K3SnBr5 (Pnma) was studied in ML-r2SCAN+rVV10, where its distance to the next conduction band equals 0.0 eV.

Within ML-r2SCAN+rVV10, Ba₂ZnSnS₄ (P2/m) is found to have a distance to the next conduction band of 0.6 eV.

Mg₄NbRh₄Ga (R3̄m) was studied in ML-r²SCAN, where its permittivity at 633 nm (ε2) equals 24.

Within ML-r2SCAN+rVV10, Br₂S₂Sn (Immm) is found to have a cohesive energy of 3.0 eV/atom.

Nb₄W₅ (I4/mmm) was studied in ML-r²SCAN, where its states at Fermi level equals 0.52 per eV per atom.

Within ML-r2SCAN+rVV10, MnSn4SbSe6 (Amm2) is found to have a Young's modulus of 42 GPa.

Mg₃₅Ir (P2/m) was studied in ML-r²SCAN, where its interband ε2 (1.25 eV) equals 51.

CdBe₂Se₃ (Cc) was studied in ML-r²SCAN, where its hole polaron binding equals 35 meV.

LiAu₇ (I4/mmm) was studied in ML-r²SCAN, where its mean sound speed equals 1.3 km/s.

Rb₂CaSnSe₄ (I4̄2m) was studied in ML-r2SCAN+rVV10 shifted to the HSE06 gap, where its efficiency of an ideal solar cell 0.5 μm thick by direct absorption equals 3 %.

Within ML-r²SCAN, MgZrN₂ (Pnma) is found to have a Young's modulus of 194 GPa.

SrAl3 (P63/mmc) was studied in ML-r²SCAN, where its vibrational free energy (600 K) equals -137 meV/atom.